CsHg5Br11 homobilayer | ML-r2SCAN+rVV10 (remark: this method failed a lab check) | interlayer separation energy: 0.31 J m-2
ZrTe2 homobilayer | ML-r2SCAN+rVV10 (remark: this method failed a lab check) | interlayer separation energy: 0.32 J m-2
SbSe3 homobilayer | ML-r2SCAN+rVV10 (remark: this method failed a lab check) | interlayer separation energy: 0.32 J m-2
bilayer YGaI | ML-r2SCAN+rVV10 (remark: this method failed a lab check) | interlayer separation energy: 0.24 J m-2
MnPSe4 homobilayer | ML-r2SCAN+rVV10 (remark: this method failed a lab check) | interlayer separation energy: 0.30 J m-2
TiOBr homobilayer | ML-r2SCAN+rVV10 (remark: this method failed a lab check) | interlayer separation energy: 0.23 J m-2
bilayer AcTe2S | ML-r2SCAN+rVV10 (remark: this method failed a lab check) | interlayer separation energy: 0.37 J m-2
NiBr2 homobilayer | ML-r2SCAN+rVV10 (remark: this method failed a lab check) | interlayer separation energy: 0.22 J m-2
InSnAs3 homobilayer | ML-r2SCAN+rVV10 (remark: this method failed a lab check) | interlayer separation energy: 0.35 J m-2
GaC2S2O6F6 homobilayer | ML-r2SCAN+rVV10 (remark: this method failed a lab check) | interlayer separation energy: 0.15 J m-2
SiTe homobilayer | ML-r2SCAN+rVV10 (remark: this method failed a lab check) | interlayer separation energy: 0.30 J m-2
TiGeSe4 homobilayer | ML-r2SCAN+rVV10 (remark: this method failed a lab check) | interlayer separation energy: 0.32 J m-2
bilayer NbCrTe5 | ML-r2SCAN+rVV10 (remark: this method failed a lab check) | interlayer separation energy: 0.40 J m-2
V2NiSe6 homobilayer | ML-r2SCAN+rVV10 (remark: this method failed a lab check) | interlayer separation energy: 0.36 J m-2
ZrFeCl5 homobilayer | ML-r2SCAN+rVV10 (remark: this method failed a lab check) | interlayer separation energy: 0.19 J m-2
GaSnTe homobilayer | ML-r2SCAN+rVV10 (remark: this method failed a lab check) | interlayer separation energy: 0.24 J m-2
MgTeS4 homobilayer | ML-r2SCAN+rVV10 (remark: this method failed a lab check) | interlayer separation energy: 0.27 J m-2
bilayer LiNH3Br | ML-r2SCAN+rVV10 (remark: this method failed a lab check) | interlayer separation energy: 0.30 J m-2
LuHI2 homobilayer | ML-r2SCAN+rVV10 (remark: this method failed a lab check) | interlayer separation energy: 0.22 J m-2
bilayer V3SiTe6 | ML-r2SCAN+rVV10 (remark: this method failed a lab check) | interlayer separation energy: 0.34 J m-2
CrOI homobilayer | ML-r2SCAN+rVV10 (remark: this method failed a lab check) | interlayer separation energy: 0.27 J m-2
YAlI homobilayer | ML-r2SCAN+rVV10 (remark: this method failed a lab check) | interlayer separation energy: 0.25 J m-2
bilayer ZrCl(OH) | ML-r2SCAN+rVV10 (remark: this method failed a lab check) | interlayer separation energy: 0.34 J m-2
bilayer NbCrSe5 | ML-r2SCAN+rVV10 (remark: this method failed a lab check) | interlayer separation energy: 0.41 J m-2
bilayer VSe2Cl2 | ML-r2SCAN+rVV10 (remark: this method failed a lab check) | interlayer separation energy: 0.23 J m-2
bilayer Al3Se4 | ML-r2SCAN+rVV10 (remark: this method failed a lab check) | interlayer separation energy: 0.27 J m-2
Nb2AgTe4 homobilayer | ML-r2SCAN+rVV10 (remark: this method failed a lab check) | interlayer separation energy: 0.45 J m-2
TaPd2Te2 homobilayer | ML-r2SCAN+rVV10 (remark: this method failed a lab check) | interlayer separation energy: 0.37 J m-2
PbPO3F homobilayer | ML-r2SCAN+rVV10 (remark: this method failed a lab check) | interlayer separation energy: 0.35 J m-2
bilayer Ni2AsS2 | ML-r2SCAN+rVV10 (remark: this method failed a lab check) | interlayer separation energy: 0.45 J m-2
BiPS3 homobilayer | ML-r2SCAN+rVV10 (remark: this method failed a lab check) | interlayer separation energy: 0.25 J m-2
AsSBr homobilayer | ML-r2SCAN+rVV10 (remark: this method failed a lab check) | interlayer separation energy: 0.24 J m-2